Output of a DFT surrogate for known or invented materials.

crystal & method & unrelaxed W$_{sep}$ [J m-2] \\
\hline
h-BN monolayer/arsenic (01$\bar{1}$2) & ML-r2SCAN+rVV10 & 0.29 \\
tungsten diselenide monolayer/iridium ditelluride & ML-r2SCAN+rVV10 & 0.32 \\
germanium selenide monolayer/tungsten disilicide (110) & ML-r2SCAN+rVV10 & 1.59 \\
gallium telluride monolayer/nickel (111) & ML-r2SCAN+rVV10 & 1.14 \\
monolayer ZrS3 on Cu(110) & ML-r2SCAN+rVV10 & 1.98 \\
monolayer InSe on ZrSiSe & ML-r2SCAN+rVV10 & 0.28 \\
palladium diselenide monolayer/niobium (100) & ML-r2SCAN+rVV10 & 6.16 \\
phosphorene monolayer/cobalt (10$\bar{1}$0) & ML-r2SCAN+rVV10 & 3.82 \\
monolayer SnS on RhTe2 & ML-r2SCAN+rVV10 & 0.40 \\
monolayer ZrNCl on CoSi2(111) & ML-r2SCAN+rVV10 & 0.27 \\
platinum disulfide monolayer/silver (100) & ML-r2SCAN+rVV10 & 0.91 \\
bismuth telluride monolayer/platinum (111) & ML-r2SCAN+rVV10 & 1.65 \\
platinum ditelluride monolayer/PdBi$_2$ & ML-r2SCAN+rVV10 & 0.46 \\
WSSe monolayer (Se side down)/cobalt (0001) & ML-r2SCAN+rVV10 & 0.94 \\
monolayer ZrS3 on Ag(100) & ML-r2SCAN+rVV10 & 0.77 \\
monolayer ZrS2 on Cr(100) & ML-r2SCAN+rVV10 & 3.77 \\
monolayer HfS2 on ZrSiSe & ML-r2SCAN+rVV10 & 0.25 \\
germanium monosulfide monolayer/silver (111) & ML-r2SCAN+rVV10 & 0.81 \\
monolayer ZrS2 on HfTe2 & ML-r2SCAN+rVV10 & 0.23 \\
tin diselenide monolayer/indium (101) & ML-r2SCAN+rVV10 & 0.88 \\
monolayer BiOBr on Ta2Se & ML-r2SCAN+rVV10 & 0.27 \\
phosphorene monolayer/ruthenium (0001) & ML-r2SCAN+rVV10 & 3.80 \\
MoSi$_2$N$_4$ monolayer/molybdenum disilicide (110) & ML-r2SCAN+rVV10 & 0.38 \\
α-In$_2$Se$_3$ monolayer (octahedral indium down)/nickel (111) & ML-r2SCAN+rVV10 & 1.91 \\